ML-r²SCAN with HSE06 band edges gives tungsten replacing niobium in Cd4Nb2O9 (P21/c) (remark: further charges may be stable) a transition level above valence band (+1/0) of 3.53 eV.
ML-r²SCAN+rVV10 with HSE06 band edges gives fluorine replacing selenium in Se2W (P63/mmc) (remark: further charges may be stable) a transition level above valence band (+1/0) of 0.70 eV.
ML-DD-RSH-CAM gives an oxygen-site vacancy in K6LiO6V (Ibam) (remark: further charges may be stable) a transition level above valence band (+1/0) of 4.73 eV.
ML-r²SCAN with HSE06 band edges predicts that La on Ca's site in Ca2TiO4 (Pnma) (remark: further charges may be stable) has a transition level above valence band (+1/0) of 4.74 eV.